Surrogate-model predictions

ML-r2SCAN+rVV10 run on Ru(10-10) [P6_3/mmc] deposited on BiO2(100) [C2/c] (remark: this method failed a lab check: work of separation) finished: work of interfacial separation = 2.23 J/m²
ML-r2SCAN+rVV10 run on Al(111)–Nb2C(01−11) (anti-CdI2 structure) interface (remark: this method has passed no lab check, and failed one on pairs that react) finished: work of separation (WoS) = 3.07 J/m²
ML-r2SCAN+rVV10 run on Mo2N(101) [I4_1/amd] deposited on Hf(10-10) [P6_3/mmc] finished: work of interfacial separation = 4.77 J/m²
ML-r2SCAN+rVV10 run on Ni2In3(01-11) [P-3m1] deposited on FeAl3Si2(001) [Pbcn] finished: work of interfacial separation = 2.41 J/m²
ML-r2SCAN+rVV10 run on P21212 Pd7Se4(010) on P-4m2 InGaAs2(100) [zincblende (110)] (remark: this method failed a lab check: work of separation) finished: work of interfacial separation = 1.5 J/m²
ML-r2SCAN+rVV10 run on FePt(001) [P4/mmm] deposited on SrTiO3(110) [Pm-3m] (remark: this method failed a lab check: work of separation) finished: work of interfacial separation = 1.65 J/m²
ML-r2SCAN+rVV10 run on Nb5Se4(110) [I4/m] deposited on SrMoO4(101) [I4_1/a] (remark: this method failed a lab check: work of separation) finished: work of interfacial separation = 0.66 J/m²
ML-r2SCAN+rVV10 run on ZnS(10-10) [P6_3mc] deposited on Cu2CdSiS4(010) [Pmn2_1] finished: work of interfacial separation = 0.56 J/m²
ML-r2SCAN+rVV10 run on BeO(10-10) [P6_3mc] deposited on BaSe(100) [Fm-3m] finished: work of interfacial separation = 0.46 J/m²
ML-r2SCAN+rVV10 run on CuAu(001) [P4/mmm] deposited on Ti5Si3(10-10) [P6_3/mcm] finished: work of interfacial separation = 4.06 J/m²
ML-r2SCAN+rVV10 run on Cr(110)–CoSi(110) (FeSi structure) interface (remark: this method has passed no lab check, and failed one on pairs that react) finished: work of separation (WoS) = 3.72 J/m²
ML-r2SCAN+rVV10 run on P4/mmm MnIr(112) on Fm-3m Li2S(111) (remark: this method failed a lab check: work of separation) finished: work of interfacial separation = 1.21 J/m²
ML-r2SCAN+rVV10 run on K(110) [Im-3m] deposited on Ru(0001) [P6_3/mmc] finished: work of interfacial separation = 1.21 J/m²
ML-r2SCAN+rVV10 run on Be(0001)–V2O5(001) (shcherbinaite structure) interface (remark: this method failed a lab check: a work of adhesion's change between two substrates) finished: work of separation (WoS) = 2.01 J/m²
ML-r2SCAN+rVV10 run on Nb3B2(111) [P4/mbm] deposited on Cu3Ge(100) [Pmmn] finished: work of interfacial separation = 3.8 J/m²
ML-r2SCAN+rVV10 run on Ba(110) on NbC(110) (rock salt structure) (remark: this method has passed no lab check, and failed one on pairs that react) finished: work of separation (WoS) = 2.31 J/m²
ML-r2SCAN+rVV10 run on NbN(100) [Fm-3m] deposited on CdGeAs2(101) [I-42d] (remark: this method failed a lab check: work of separation) finished: work of interfacial separation = 0.66 J/m²
ML-r2SCAN+rVV10 run on Pd(001)–B-terminated TiB2(0001) (aluminium diboride structure) interface (remark: this method has passed no lab check, and failed one on pairs that react) finished: work of separation (WoS) = 4.56 J/m²
ML-r2SCAN+rVV10 run on I-42m Cu2ZnGeSe4(001) on Fm-3m CaO(100) finished: work of interfacial separation = 0.78 J/m²
ML-r2SCAN+rVV10 run on LaScO3(100) [Pnma] deposited on SrBiO3(010) [P2_1/c] finished: work of interfacial separation = 2.27 J/m²
ML-r2SCAN+rVV10 run on Si(110) [Fd-3m] deposited on ScNiBi(110) [F-43m] finished: work of interfacial separation = 2.18 J/m²
ML-r2SCAN+rVV10 run on Pd3S(001) [Cmcm] deposited on La2SiO5(100) [P2_1/c] (remark: this method failed a lab check: work of separation) finished: work of interfacial separation = 1.1 J/m²
ML-r2SCAN+rVV10 run on AuZn(110) [Pm-3m] deposited on NbAs(101) [I4_1md] finished: work of interfacial separation = 2.18 J/m²
ML-r2SCAN+rVV10 run on HoMg(100) [Pm-3m] deposited on Hf2Te(001) [C2/m] finished: work of interfacial separation = 1.78 J/m²